Surrogate-model predictions

| Crystal | Symmetry | Case | Method | Remark | Result |
|---|---|---|---|---|---|
| CdTe | - | Mo atom at an interstitial site carrying total charge +1, zinc-blende | estimated r2SCAN | - | diffusion barrier 0.72 eV |
| 4H-SiC | - | Zn_C-C_i complex | ML-HSE06 | - | complex binding energy for total charge -1 2.19 eV |
| monoclinic Ga2O3 | - | As on O's site next to N on O's site | ML-estimated HSE06 | shallow levels aren't counted | ε(0/-2) referenced to the valence band edge 3.43 eV |
| wurtzite GaN | - | nearest-neighbor pair of a vacancy on the gallium site and a Se_N substitution | ML-HSE06 | - | binding energy (positive if they attract) (Se_N(+1) + v_Ga(-1) → Se_N–v_Ga(0)) 2.73 eV |
| baddeleyite (ZrO2) | - | Fe_Zr-Cu_i pair | surrogate HSE06 | shallow levels aren't counted | thermodynamic +4/+3 level above the valence band 0.09 eV |
| diamond cubic Si | Fd-3m | complex of substitutional Ga on the Si site and the N_i defect at nearest-neighbour separation | ML-HSE06 | - | binding energy for E_F pinned at the conduction band's bottom 0 eV |
| CuAu-type InGaAs2 | - | Al_In-O_i pair, an ordered alloy | ML-estimated HSE06 | - | pair binding energy for a Fermi level at mid-gap 0.43 eV |
| c-BN | - | N_B-V_N complex | ML-predicted HSE06 | - | binding energy, neutral complex from neutral partners 3.6 eV |